All values below are estimates from a machine-learned model of what the named method would give, not calculations or measurements. Some random noise has been added.

With exchange and correlation described by estimated r2SCAN, the separation energy per unit area (after relaxation, impurity kept on the side that minimizes the energy) for the Pb(001)/Ta-ended TaB2(0001) (aluminium diboride structure) interface with 5.1 atoms of Mn per square nanometre (remark: not checked against measurements) is 2.4 J/m2.
As for Au(001)/HfSiO4(100) (zircon structure) with 2.6 O atoms per square nanometre between film and substrate (remark: not checked against measurements), the relaxed work of separation with estimated r2SCAN comes out at about 0.8 J/m2.
For Ag(111)/Pd2Si(11-21) (Fe2P structure) with 7.5 N atoms per square nanometre between film and substrate (remark: not checked against measurements), the estimated r2SCAN relaxed interfacial work of separation is 0.7 J/m².
Question: For a layer of Au(111) on a substrate of Mo-ended A15-type Mo3Si(001) with 0.45 ML of S sandwiched between them (remark: not checked against measurements), what is the work of separation after relaxation in estimated r2SCAN? Answer: 0.3 J/m2.
System: Sb(0001)/corundum-type Al2O3(0001) with 9.5 atoms of F per square nanometre between film and substrate (remark: this method failed a lab check: a work of adhesion's change between two substrates); functional: estimated r2SCAN+rVV10; interfacial work of separation (both surfaces relaxed, impurity retained by the one that binds it more strongly): 1.3 J/m².
Estimated r2SCAN puts the relaxed work of separation (cost per unit area of detaching the film, with the impurity on the more favourable face) for an overlayer of W(110) on C-ended W2C(110) (ζ-Fe2N structure) with 1.1e15 atoms/cm² of Mg at the buried interface (remark: not checked against measurements) at about 2.40 J/m2.
The estimated r2SCAN+rVV10 interfacial work of separation (both surfaces relaxed, impurity retained by the one that binds it more strongly) for the Ni(111)/N-ended ε-Fe2N-type Ta2N(-12-11) stack with 3.9 atoms/nm² of C between the layers (remark: this method has passed no lab check, and failed one on pairs that react) is about 3.5 J/m2.
Within estimated r2SCAN+rVV10, the relaxed film-substrate work of separation for Ag(111) on fluorite-type NiSi2(111) with 10.0 atoms of B per square nanometre between them (remark: this method has passed no lab check, and failed one on pairs that react) comes to about 1.7 J/m².
Checked the estimated r2SCAN+rVV10 film-substrate work of separation (including relaxation, with the impurity remaining on the surface where it is more stable) for Pb(001) on Ti2N(111) (anti-rutile structure) with 1/2 ML of Cl between them (remark: this method has passed no lab check, and failed one on pairs that react) and got 0.42 J/m2.
Modelling a film of Ag(111) on Pd2Si(10-11) (Fe2P structure) with Cl at 7.0 atoms per nm² at the interface (remark: this method has passed no lab check, and failed one on pairs that react) with estimated r2SCAN+rVV10, one finds that the interfacial work of separation is 0.7 J/m².
Note on molybdenum disilicide-type MoSi2(101) coated with Tl(0001), with 5.3e14 atoms/cm² of O at the boundary (remark: not checked against measurements): relaxed separation work with estimated r2SCAN is 0.75 J/m2.
The estimated r2SCAN result for the relaxed separation work (lower of the values for leaving the impurity on the film or on the substrate) of Cu(111) on Al-ended Nb2AlC(0001) (211 MAX structure) with an amount of O equivalent to 0.62 ML between them (remark: not checked against measurements) is about 0.7 J/m2.
The estimated r2SCAN+rVV10 data give the separation energy per unit area (after relaxation, impurity kept on the side that minimizes the energy) for the Re(0001)/tetragonal zirconia-type HfO2(101) interface after the addition of P at an areal density of 11.1 nm^-2 (remark: this method failed a lab check: a work of adhesion's change between two substrates) as about 1.0 J/m2.
The predicted relaxed separation work (lower of the values for leaving the impurity on the film or on the substrate) for the Cu(111)/tetragonal zirconia-type ZrO2(101) boundary decorated with O impurities at 6.6e14 cm⁻² (remark: not checked against measurements), using estimated r2SCAN, is 1.29 J/m².
